Predictions of a model fitted to DFT for real and hypothetical materials (not calculations).

We ran ML-r²SCAN+rVV10 with HSE06 band edges on Fm-3m YH2(111) on P-31m CdAs2O6(10-11) (remark: this method failed a lab check) and found that its Schottky barrier Φ_n is 0.09 eV.

We ran ML-r²SCAN+rVV10 with HSE06 band edges on Mo2C(010) (Pbcn) deposited on MgO(100) (Fm-3m) (remark: this method failed a lab check) and found that its Schottky barrier Φ_n is 2.68 eV.

We ran ML-r²SCAN+rVV10 with HSE06 band edges on Ni3Ge(100) (Pm-3m) deposited on SnO2(100) (P42/mnm) (remark: this method failed a lab check) and found that its Schottky barrier Φ_n is -0.20 eV.

When ScSi(001) (Cmcm) deposited on Zr3GeO8(101) (I-42m) is calculated with ML-r²SCAN+rVV10 with HSE06 band edges (remark: this method failed a lab check), the Schottky barrier Φ_n is 1.27 eV.

When TiRe(110) (Pm-3m) deposited on Bi2MgO6(100) (P42/mnm) is calculated with ML-r²SCAN+rVV10 with HSE06 band edges (remark: this method failed a lab check), the Schottky barrier Φ_n is -1.02 eV.

When NiTe2(0001) (P-3m1) deposited on BaGeO3(001) (P212121) is calculated with ML-r²SCAN+rVV10 with HSE06 band edges (remark: this method failed a lab check), the Schottky barrier Φ_n is 2.94 eV.

We ran ML-r²SCAN+rVV10 with HSE06 band edges on Pt(100) (Fm-3m) deposited on AcOCl(001) (P4/nmm) (remark: this method failed a lab check) and found that its Schottky barrier Φ_n is 2.78 eV.

We ran ML-r²SCAN+rVV10 with HSE06 band edges on Imm2 Cu2SnTe3(010) on Pca21 HfO2(100) (remark: this method failed a lab check) and found that its Schottky barrier Φ_n is 1.99 eV.

When NiSi2(110) (Fm-3m) deposited on SnSb2Te4(0001) (R-3m) is calculated with ML-r²SCAN+rVV10 with HSE06 band edges (remark: this method failed a lab check), the Schottky barrier Φ_n is -0.09 eV.

We ran ML-r²SCAN+rVV10 with HSE06 band edges on Nb(100) (Im-3m) deposited on Bi2SiO5(100) (Cmc21) (remark: this method failed a lab check) and found that its Schottky barrier Φ_n is 1.17 eV.

When NiSi2(111) (Fm-3m) deposited on Cu2GeS3(010) (Cc) is calculated with ML-r²SCAN+rVV10 with HSE06 band edges (remark: this method failed a lab check), the Schottky barrier Φ_n is 0.50 eV.

We ran ML-r²SCAN+rVV10 with HSE06 band edges on Al(110) (Fm-3m) deposited on SrTiO3(110) (Pm-3m) (remark: this method failed a lab check) and found that its Schottky barrier Φ_n is 0.12 eV.

When Fm-3m Al(100) on R-3m SmSI(0001) is calculated with ML-r²SCAN+rVV10 with HSE06 band edges (remark: this method failed a lab check; 4f levels left out), the Schottky barrier Φ_n is 0.74 eV.

When Im-3m Cs(110) on Cmcm InI(010) is calculated with ML-r²SCAN+rVV10 with HSE06 band edges (remark: this method failed a lab check), the Schottky barrier Φ_n is -0.02 eV.

We ran ML-r²SCAN+rVV10 with HSE06 band edges on Fm-3m TiN(100) on P-1 HfZrO4(001) [baddeleyite (001)] (remark: this method failed a lab check) and found that its Schottky barrier Φ_n is 1.04 eV.

When PaAs(100) (Fm-3m) deposited on CoAl2O4(110) (Fd-3m) is calculated with ML-r²SCAN+rVV10 with HSE06 band edges (remark: this method failed a lab check), the Schottky barrier Φ_n is 2.36 eV.

When Ir2P(110) (Fm-3m) deposited on CaTiO3(010) (Pnma) is calculated with ML-r²SCAN+rVV10 with HSE06 band edges (remark: this method failed a lab check), the Schottky barrier Φ_n is 0.91 eV.

When R-3m PdCoO2(01-12) on P4mm BaTiO3(100) is calculated with ML-r²SCAN+rVV10 with HSE06 band edges (remark: this method failed a lab check), the Schottky barrier Φ_n is 0.56 eV.

When TiGa3(112) (I4/mmm) deposited on PrN(100) (Fm-3m) is calculated with ML-r²SCAN+rVV10 with HSE06 band edges (remark: this method failed a lab check; 4f levels left out), the Schottky barrier Φ_n is -0.51 eV.

We ran ML-r²SCAN+rVV10 with HSE06 band edges on I-4 Ni3P(110) on P-3m1 Ge2As2Te5(0001) (remark: this method failed a lab check) and found that its Schottky barrier Φ_n is 0.11 eV.

We ran ML-r²SCAN+rVV10 with HSE06 band edges on PrPt2(100) (Fd-3m) deposited on Ca2Ge(011) (Pnma) (remark: this method failed a lab check; 4f levels left out) and found that its Schottky barrier Φ_n is 0.60 eV.

We ran ML-r²SCAN+rVV10 with HSE06 band edges on In(101) (I4/mmm) deposited on CaMg2N2(0001) (P-3m1) (remark: this method failed a lab check) and found that its Schottky barrier Φ_n is 2.01 eV.

When NbP(001) (I41md) deposited on ScAl3C3(0001) (P63/mmc) is calculated with ML-r²SCAN+rVV10 with HSE06 band edges (remark: this method failed a lab check), the Schottky barrier Φ_n is 0.49 eV.

When TaP(001) (I41md) deposited on Sr3GeO(010) (Pnma) is calculated with ML-r²SCAN+rVV10 with HSE06 band edges (remark: this method failed a lab check), the Schottky barrier Φ_n is 0.77 eV.

We ran ML-r²SCAN+rVV10 with HSE06 band edges on PrPt2(111) (Fd-3m) deposited on ZrCl2(0001) (R3m) (remark: this method failed a lab check; 4f levels left out) and found that its Schottky barrier Φ_n is 0.53 eV.

When C2/m CoGe(100) on P63/mmc MoSe2(0001) is calculated with ML-r²SCAN+rVV10 with HSE06 band edges (remark: this method failed a lab check), the Schottky barrier Φ_n is 0.58 eV.

We ran ML-r²SCAN+rVV10 with HSE06 band edges on MnPt(001) (P4/mmm) deposited on SiSe2(010) (Ibam) (remark: this method failed a lab check) and found that its Schottky barrier Φ_n is 1.24 eV.

We ran ML-r²SCAN+rVV10 with HSE06 band edges on Pm-3n Nb3Te(100) on P42/mnm SnO2(100) (remark: this method failed a lab check) and found that its Schottky barrier Φ_n is -0.53 eV.

We ran ML-r²SCAN+rVV10 with HSE06 band edges on Fd-3m LaPt2(111) on R-3m MgCN2(01-12) (remark: this method failed a lab check) and found that its Schottky barrier Φ_n is 2.04 eV.

We ran ML-r²SCAN+rVV10 with HSE06 band edges on Nb2C(011) (Pnma) deposited on Ag2BaGeS4(001) (I-42m) (remark: this method failed a lab check) and found that its Schottky barrier Φ_n is 0.72 eV.

We ran ML-r²SCAN+rVV10 with HSE06 band edges on Sb(0001) (R-3m) deposited on Ba3P4(110) (Fdd2) (remark: this method failed a lab check) and found that its Schottky barrier Φ_n is 0.43 eV.

When Li(110) (Im-3m) deposited on HfS2(0001) (P-3m1) is calculated with ML-r²SCAN+rVV10 with HSE06 band edges (remark: this method failed a lab check), the Schottky barrier Φ_n is 0.20 eV.